All results below come from a machine-learned surrogate that estimates what the named method would give; none is a calculation or measurement. Some random noise has been added.

If ML-estimated DFT-HSE06 is used for an interstitial aluminum atom held at the PV complex in Si, the resulting capture energy (drop in energy on adding one neutral interstitial to the neutral cluster) is 6.3 eV.
Going by ML-estimated DFT-HSE06, the binding energy (positive if they attract) (between neutral defects) for Al on Si's site next to B on Si's site in diamond cubic Si (Fd-3m) should be about 0.45 eV.
At the ML-estimated DFT-HSE06 level, the binding energy of the added interstitial for a monovacancy with one Al substituted in its first shell in diamond cubic elemental silicon (Fd-3m) after capturing the carbon interstitial (remark: all defects neutral) is 5.9 eV.
Within the ML-estimated DFT-HSE06 approximation, the binding energy of the complex (isolated defects minus complex) for neutral defects for the (C_i + Ru_i) complex in zinc-blende SiGe (ordered mixed crystal) takes the value about 1.1 eV.
The table lists the ML-estimated DFT-HSE06 binding energy (positive if they attract) (between neutral defects) for a sodium–palladium defect pair (Na_i–Pd_i) in zincblende Si0.5Ge0.5 (ordered alloy structure) as 1.2 eV.
If you need the pairing energy (energy released on pairing) for neutral pair from neutral constituents for a defect pair of Ca incorporated on the Si sublattice and Se incorporated on the Ge sublattice in zinc-blende Si₀.₅Ge₀.₅ (F-43m, ordered alloy phase), ML-estimated DFT-HSE06 gives about 2.5 eV.
Entry for the Sb-Na pair (SbGe–NaSi) in zinc-blende Si0.5Ge0.5 (ordered mixed crystal): ML-estimated DFT-HSE06 pairing energy for neutral pair from neutral constituents (energy cost of separating the pair) = 1.8 eV.
Our ML-estimated DFT-HSE06 estimate of the association energy (> 0 is attractive) for neutral defects for boron in an interstitial position next to a manganese atom occupying a silicon lattice site (B_i–Mn_Si) in zinc-blende Si0.5Ge0.5 (#216, ordered alloy structure) is about 3.5 eV.
As for As on Ge's site next to interstitial N in zinc-blende SiGe (F-43m, an ordered alloy), the complex binding energy (energy cost of separating the pair) for neutral pair from neutral constituents with ML-estimated DFT-HSE06 comes out at about 1.1 eV.
System: iron at an interstitial site held at the dopant-decorated vacancy C3V in diamond cubic Si (Fd-3m, #227) (remark: all defects neutral); functional: ML-estimated DFT-HSE06; stepwise interstitial binding energy: 2.5 eV.
